Compound  Symmetry  System  Functional  Remark  Result
Al(100)/ML MoSSe (S side down)  -  -  ML-r2SCAN+rVV10 with HSE06 band edges  this method failed a lab check  Schottky barrier to the conduction band 0.39 eV
NbTe4 (niobium tetratelluride)  P4/mcc  (2 1 0)-oriented surface  ML-r²SCAN  -  workfunction 4.30 eV